Wherever a method is named below, the value is a machine-learned estimate of what it would give, not a calculation or measurement. Some random noise has been added.

Estimated binding energy (drop in energy from two distant neutral defects to one neutral pair) for the first-neighbour pair formed by Re occupying one Zn site and an interstitial Ti atom in zinc-blende ZnSe (estimated HSE06): about 2.54 eV.
In the case of Mn occupying one Zr site with a single Au interstitial as its nearest neighbour in monoclinic ZrO2, the defect binding energy (pair and separate parts all uncharged, positive means bound) from estimated HSE06 is 1.9 eV.
The estimated HSE06 data give the neutral-pair binding energy (positive when the pair is more stable than its separate neutral parts) for one Pt atom in place of a host Sn atom directly beside an empty Sn lattice site in SnO (P4/nmm) as -0.2 eV.
The predicted defect-pair binding energy for a defect pair in zinc-blende GaSb with a single Be atom replacing Ga next to the Pd-on-Ga substitution (remark: all defects neutral), using estimated HSE06, is 0.1 eV.
The table lists the estimated HSE06 neutral-pair binding energy for F substituting for O and Sb at a site normally held by O side by side in Cu2O as 1.6 eV.
For a system consisting of the nearest-neighbour pair of substitutional Cl on the S site and a vacancy on the Zn sublattice in zinc-blende ZnS (remark: all defects neutral), the estimated HSE06 pair binding energy is 4.0 eV.
Using estimated HSE06, we find that the neutral complex binding energy for Ga2O3 containing the O_i defect and the Ga monovacancy as nearest neighbours is 3.5 eV.
